Estimates, from a fitted model

ML-estimated band gap [eV]:
Gd₃Co₀.₀₄Ni₀.₉₆AlS₇ 1.91
Cs₃P 1.05
NiPS₂.₉₈Te₀.₀₂ 1.64
CuTe₃P₄ 0.84
AlAs₀.₆N₀.₄ 1.61
Mn₅P₄H₂₂O₂₆ 5.18
RbYSiS4 3.65
O₀.₉₉Se₀.₀₁ 3.48